Estimated by a model fitted to DFT

P42/mnm MoO2(100) on P-62m TaN(11-20); ML-estimated r2SCAN+rVV10; work of separation 0.64 J/m²
cubic LaCd(110)/orthorhombic Ir2Si(010) interface; ML-estimated r2SCAN+rVV10; work of separation 3.35 J/m²